Machine-learning estimates, not calculations

[surrogate r2SCAN+rVV10] P4/mbm Nb3B2(110) on Pm-3m ScPt3(110): interfacial work of separation = 5.08 J m⁻²
[surrogate r2SCAN+rVV10] P-4m2 CdZnTe2(112) [zincblende (110)] on I-42d AgGaSe2(101): interfacial work of separation = 0.51 J m⁻²
[surrogate r2SCAN+rVV10] orthorhombic CdP2(010) covered by hexagonal Ti(0001) (remark: this method failed a lab check: work of separation): interfacial work of separation = 2.82 J m⁻²
[surrogate r2SCAN+rVV10] cubic Mg2Si(111) covered by cubic NaF(100): interfacial work of separation = 0.53 J m⁻²
[surrogate r2SCAN+rVV10] orthorhombic K2PtS2(011) covered by orthorhombic Nb3B4(001) (remark: this method failed a lab check: work of separation): interfacial work of separation = 1.33 J m⁻²
[surrogate r2SCAN+rVV10] D0a Cu3Al(100) covered by hexagonal AuSn(10-11): interfacial work of separation = 2.07 J m⁻²
[surrogate r2SCAN+rVV10] Ag(001) on CoSi(001) (FeSi structure) (remark: this method has passed no lab check, and failed one on pairs that react): interfacial work of separation = 2.21 J m⁻²
[surrogate r2SCAN+rVV10] trigonal HfSe2(0001) covered by cementite-type Cr3C(001) (remark: this method failed a lab check: work of separation): interfacial work of separation = 1.73 J m⁻²
[surrogate r2SCAN+rVV10] zircon-type CaCrO4(101) covered by tetragonal Ti2N(210) (remark: this method failed a lab check: work of separation): interfacial work of separation = 3.48 J m⁻²
[surrogate r2SCAN+rVV10] F-43m NbFeSb(110) on R-3m CuRhO2(01-12): interfacial work of separation = 2.84 J m⁻²
[surrogate r2SCAN+rVV10] orthorhombic Ir2Si(100) covered by cubic FeCo(110): interfacial work of separation = 4.05 J m⁻²
[surrogate r2SCAN+rVV10] La(001) bonded to Ti-terminated Ti3SiC2(0001) (312 MAX structure) (remark: this method has passed no lab check, and failed one on pairs that react): interfacial work of separation = 2.43 J m⁻²
[surrogate r2SCAN+rVV10] tetragonal Ag4SiO4(111) covered by MoSi2-type OsAl2(101): interfacial work of separation = 3.07 J m⁻²
[surrogate r2SCAN+rVV10] P4/mmm FePt(001) on P-62m Pd2Ge(10-10): interfacial work of separation = 3.82 J m⁻²
[surrogate r2SCAN+rVV10] Pd(111) on LiCl(110) (rock salt structure) (remark: this method failed a lab check: a work of adhesion's change between two substrates): interfacial work of separation = 0.74 J m⁻²
[surrogate r2SCAN+rVV10] Fd-3m YRh2(100) on Pm-3m LaCd(100): interfacial work of separation = 3.53 J m⁻²
[surrogate r2SCAN+rVV10] CdI2-type PdTe2(0001) covered by face-centered cubic Al(111): interfacial work of separation = 1.03 J m⁻²
[surrogate r2SCAN+rVV10] cubic PbF2(111) covered by chalcopyrite AgAlTe2(110): interfacial work of separation = 0.81 J m⁻²
[surrogate r2SCAN+rVV10] cubic SiC2N4(100) covered by tetragonal TaRu(110) (remark: this method failed a lab check: work of separation): interfacial work of separation = 1.65 J m⁻²
[surrogate r2SCAN+rVV10] tetragonal AlInAs2(112) [zincblende (110)] covered by tetragonal Bi2O2Se(103): interfacial work of separation = 1.18 J m⁻²
[surrogate r2SCAN+rVV10] hexagonal NbB2(11-20) covered by cubic Fe(110): interfacial work of separation = 4.52 J m⁻²
[surrogate r2SCAN+rVV10] cubic CdS(110) covered by oP10-CrB4(100) (remark: this method failed a lab check: work of separation): interfacial work of separation = 2.1 J m⁻²
[surrogate r2SCAN+rVV10] Pm-3m ScPt3(100) on P4mm PbTiO3(100) (remark: this method failed a lab check: work of separation): interfacial work of separation = 2.5 J m⁻²
[surrogate r2SCAN+rVV10] zinc-blende BN(110) covered by cubic LaRh2(110) (remark: this method failed a lab check: work of separation): interfacial work of separation = 1.84 J m⁻²